ML estimates (not first-principles results):

We ran ML-r2SCAN+U+rVV10 on Sr3NiO2(O2)2 (P2_1/c) and found that its elastic shear modulus is 44.1 GPa.

When Sr8CaCu8Sb9 (P-3m1) is calculated with ML-r²SCAN, the elastic shear modulus is 33.7 GPa.

We ran ML-r²SCAN on Y5CuSb2 (I4/mcm) and found that its elastic shear modulus is 31.5 GPa.

We ran ML-r²SCAN on Co2NbGe (P6_3/mmc) and found that its elastic shear modulus is 96 GPa.